Estimated by a model fitted to DFT

[ML-predicted HSE06] Si-I, Be occupying one Si site immediately neighbouring Te on the Si sublattice: binding energy (positive if they attract) (between neutral defects) = 3.84 eV
[ML-estimated HSE06] HfZrO4 [Pc], substitutional Ca on the Zr sublattice next to Lu substituting for Hf, an ordered alloy: binding energy of the complex formed via Ca_Zr(0) + Lu_Hf(+1) → Ca_Zr–Lu_Hf(+1) = 0.83 eV
[estimated HSE06] beta-Ga2O3 [C2/m], nearest-neighbor pair of interstitial oxygen and carbon at an oxygen site: binding energy (Fermi level at the host's own trapped hole's level) = 1.03 eV
[ML-HSE06] cubic diamond (C), complex of an interstitial Na atom and an interstitial Cu atom at nearest-neighbour separation: pair binding energy (Cu_i(+1) + Na_i(+1) → Cu_i–Na_i(+2)) = -0.7 eV
[ML-estimated HSE06] polar orthorhombic HfO2, V_Hf vacancy paired with an O atom at an interstitial site: neutral-state association energy = 2.22 eV
[ML-HSE06] β-Si3N4, yttrium atom occupying a silicon site beside substitutional lutetium on the silicon sublattice: fixed-charge binding energy for Lu_Si(-1) + Y_Si(0) → Lu_Si–Y_Si(-1) = 0.38 eV
[ML-HSE06] α-Al2O3, nearest-neighbour configuration of Li at a site normally held by Al and La on the Al sublattice: binding energy (positive if they attract) (La_Al(0) + Li_Al(+1) → La_Al–Li_Al(+1)) = 1.62 eV
[surrogate HSE06] alpha-quartz SiO2 [P3221], Al-on-Si substitution adjacent to Ca at a site normally held by Si: binding energy of the neutral pair = 1.92 eV